ML-r2SCAN+rVV10 with HSE06 band edges gives P-3m1 BaMg2Sb2(0001) on Fm-3m HfO2(110) a band offset VBM(BaMg2Sb2) − VBM(HfO2) of 3.77 eV.